Estimates for ideal, clean interfaces

Task: estimate the ML-predicted r2SCAN+rVV10 result for bcc Na(111) on top of monoclinic CuAl(10-1).
Answer: interfacial work of separation 1.32 J/m²

Q: What does ML-predicted r2SCAN+rVV10 give for B27-TiB(101) on top of monoclinic BiVO4(110) (remark: this method failed a lab check: work of separation)?
A: The interfacial work of separation is 3.66 J/m².

Q: What does ML-predicted r2SCAN+rVV10 give for CsCl-type SmRh(110) on top of cubic SrMg(110)?
A: The interfacial work of separation is 1.71 J/m².

Task: estimate the ML-predicted r2SCAN+rVV10 result for anti-ThCr2Si2-type Gd2BiO2(001) on top of orthorhombic Bi2TeO5(100) (remark: this method failed a lab check: work of separation).
Answer: interfacial work of separation 2.76 J/m²

Task: estimate the ML-predicted r2SCAN+rVV10 result for α-Al(110) on top of cubic Mo3Si(110).
Answer: interfacial work of separation 4.67 J/m²

Task: estimate the ML-predicted r2SCAN+rVV10 result for hexagonal Sc5Ge3(0001) on top of trigonal Er2O2Se(0001) (remark: this method failed a lab check: work of separation).
Answer: interfacial work of separation 1.95 J/m²

Q: What does ML-predicted r2SCAN+rVV10 give for hexagonal HfB2(0001) on top of hexagonal La(0001)?
A: The interfacial work of separation is 3.98 J/m².

Q: What does ML-predicted r2SCAN+rVV10 give for tetragonal ZrS(001) on top of CaCu5-type YCo5(0001)?
A: The interfacial work of separation is 2.04 J/m².

Q: What does ML-predicted r2SCAN+rVV10 give for orthorhombic Ca2Ge(100) on top of tetragonal LuPO4(110)?
A: The interfacial work of separation is 0.74 J/m².

Task: estimate the ML-predicted r2SCAN+rVV10 result for Fm-3m Cu(111) on F-43m TbNiSb(110) (remark: this method failed a lab check: work of separation).
Answer: interfacial work of separation 2.31 J/m²

Task: estimate the ML-predicted r2SCAN+rVV10 result for fcc Cu(100) on top of cubic Ta3Al2C(100).
Answer: interfacial work of separation 3.6 J/m²

Task: estimate the ML-predicted r2SCAN+rVV10 result for P63/mmc Co(0001) on P-4m2 CdZnTe2(112) [zincblende (110)] (remark: this method failed a lab check: work of separation).
Answer: interfacial work of separation 1.38 J/m²

Q: What does ML-predicted r2SCAN+rVV10 give for Cmcm YSi(111) on Pnma Cr3C2(100)?
A: The interfacial work of separation is 3.22 J/m².

Task: estimate the ML-predicted r2SCAN+rVV10 result for orthorhombic Mo2C(101) on top of orthorhombic CsCuO(010) (remark: this method failed a lab check: work of separation).
Answer: interfacial work of separation 1.28 J/m²

Q: What does ML-predicted r2SCAN+rVV10 give for Zr(0001) on top of B-terminated ScB2(11−21) (aluminium diboride type) (remark: this method has passed no lab check, and failed one on pairs that react)?
A: The interfacial work of separation is 4.96 J/m².

Q: What does ML-predicted r2SCAN+rVV10 give for hexagonal Ru(10-10) on top of rhombohedral NaInSe2(10-14) (remark: this method failed a lab check: work of separation)?
A: The interfacial work of separation is 1.99 J/m².

Q: What does ML-predicted r2SCAN+rVV10 give for Pnma TlAgTe(100) on I4/mmm La2O2Te(101)?
A: The interfacial work of separation is 0.61 J/m².

Q: What does ML-predicted r2SCAN+rVV10 give for cubic ZrC(100) on top of fcc Pt(110)?
A: The interfacial work of separation is 3.74 J/m².

Q: What does ML-predicted r2SCAN+rVV10 give for Immm V3B4(001) on Ibam Ba2ZnAs2(010) (remark: this method failed a lab check: work of separation)?
A: The interfacial work of separation is 1.42 J/m².

Task: estimate the ML-predicted r2SCAN+rVV10 result for cubic Ir(111) on top of hexagonal InN(0001)B (remark: this method failed a lab check: work of separation).
Answer: interfacial work of separation 2.99 J/m²

Q: What does ML-predicted r2SCAN+rVV10 give for tetragonal Zr5Te4(100) on top of cubic SiC2N4(110) (remark: this method failed a lab check: work of separation)?
A: The interfacial work of separation is 0.7 J/m².

Task: estimate the ML-predicted r2SCAN+rVV10 result for I41/amd Sn(101) on P63/mcm Sc5Si3(10-10).
Answer: interfacial work of separation 2.33 J/m²

Q: What does ML-predicted r2SCAN+rVV10 give for orthorhombic Pd7Se4(100) on top of bcc Na(110)?
A: The interfacial work of separation is 1.62 J/m².

Q: What does ML-predicted r2SCAN+rVV10 give for orthorhombic Ca2Sn(100) on top of hexagonal GaN(10-10)?
A: The interfacial work of separation is 1.69 J/m².

Task: estimate the ML-predicted r2SCAN+rVV10 result for Fm-3m YSe(100) on P4/mmm MnPt(101).
Answer: interfacial work of separation 1.98 J/m²

Q: What does ML-predicted r2SCAN+rVV10 give for trigonal HfTe2(0001) on top of bcc Na(111)?
A: The interfacial work of separation is 0.77 J/m².

Q: What does ML-predicted r2SCAN+rVV10 give for tetragonal Pd4S(001) on top of cubic Rb2Te(111) (remark: this method failed a lab check: work of separation)?
A: The interfacial work of separation is 1.04 J/m².

Q: What does ML-predicted r2SCAN+rVV10 give for rutile IrO2(100) on top of cubic BaS(100) (remark: this method failed a lab check: work of separation)?
A: The interfacial work of separation is 1.35 J/m².

Q: What does ML-predicted r2SCAN+rVV10 give for hexagonal Ti2AlC(0001) on top of orthorhombic Nb3B4(001)?
A: The interfacial work of separation is 4.01 J/m².

Task: estimate the ML-predicted r2SCAN+rVV10 result for tetragonal Mo2B(101) on top of tetragonal Ni2B(110).
Answer: interfacial work of separation 5.08 J/m²

Q: What does ML-predicted r2SCAN+rVV10 give for P63mc GaN(11-20) on Pnma Sr2Si(001)?
A: The interfacial work of separation is 1.2 J/m².

Q: What does ML-predicted r2SCAN+rVV10 give for P6/mmm AlB2(0001) on P6322 BaAl2O4(0001) (remark: this method failed a lab check: work of separation)?
A: The interfacial work of separation is 1.32 J/m².